Estimates from a network trained on simulations for materials that may not exist

We ran ML-r2SCAN+U+rVV10 on VRu2O6 (P2_1/c, No. 14) and found that its mean linear thermal expansion at 300 K is 5.4 ppm/K.

When CuHBS3O12 (P-1) is calculated with ML-r2SCAN+U, the mean electron effective mass is 31 electron masses.

We ran ML-r2SCAN+rVV10 on Bi3Sc4Se (Cmmm, No. 65) and found that its plasma frequency is 3.26 eV.

When the Cu3Au(111)–scandium disilicate (111) (thortveitite type) interface is calculated with ML-r2SCAN+rVV10 with HSE06 band edges, the electron barrier is 2.34 eV.

When MoCu5InMnS8 (P3, No. 143) is calculated with ML-HSE06, the estimated band gap is 0.74 eV.

When La replacing Hg (LaHg) in Cd2HgS3 (Cc, No. 9) is calculated with ML-HSE06 (remark: further charges may be stable), the transition level above valence band (+1/0) is 1.51 eV.

When the Be2Fe–AlGaN2(10-10) interface is calculated with ML-r2SCAN with HSE06 band edges (remark: this method failed a lab check), the electron barrier is 1.59 eV.

We ran ML-r2SCAN+rVV10, quasi-harmonic to first order on BiTaSe (R-3m, No. 166) and found that its mean linear thermal expansion at 300 K by r2SCAN is 12.4 10⁻⁶/K.

When Na2HfS3 (C2/m) is calculated with ML-r2SCAN, the bulk modulus is 48.3 GPa.

When Mn5Pu4Na8Se15 (P-1, No. 2) is calculated with ML-r2SCAN+rVV10, the hole mass is 5.5 m_e.

When an Im-3m niobium(110)/P-3m1 SrMg2As2(0001) stack, lattice match 2 is calculated with ML-r2SCAN+rVV10 (remark: this method failed a lab check), the work of separation is 1.63 J/m².

We ran an ML model of a dielectric-dependent hybrid + SOC on the interface of BaSn0.5Ge0.5O3 with lead titanate (substrate: BaHf0.75Sn0.25O3(001)) (remark: this method failed a lab check) and found that its electron barrier from the first layer into the second is 1.55 eV.

When P0.39Lu0.33Sc0.28O1.89 glass is calculated with ML-r2SCAN with HSE06's shift (remark: a learned potential made the glass; this method failed a lab check), the estimated Tauc gap is 6.12 eV.

We ran ML-r2SCAN+rVV10 on RuSc5 (C2/m, No. 12) and found that its shear modulus is 40.5 GPa.

We ran ML-r2SCAN+rVV10 on the (105) surface of Ni4Pb (Immm) and found that its work function is 4.41 eV.

When the TiIr3–diamond(111) interface is calculated with ML-r2SCAN, the interface energy is 3.53 J/m².